A fitted model's guesses for known or invented materials:

C28H18N4O8Zn2 [P-1] / ML-DFT-r2SCAN / bulk elastic modulus 18 GPa
Pd₆PtSe₁₀S₄ [R3] / ML-r2SCAN+rVV10 / bulk elastic modulus 63 GPa